# Approximate values from a learned model for materials that may not exist (not calculations)

Crystal; Space group; Theory; J_s [T]
Co5Fe4Zn; #47; ML-DFT-r2SCAN; 2.06